tetragonal K2MgH4(001)/orthorhombic RuGa2(010) by ML-r²SCAN+rVV10 with HSE06 band edges => ΔEv (film relative to the substrate) -2.22 eV
cubic BeS(110)/cubic RuGe(110) by ML-r²SCAN+rVV10 with HSE06 band edges => ΔEv (film relative to the substrate) -2.02 eV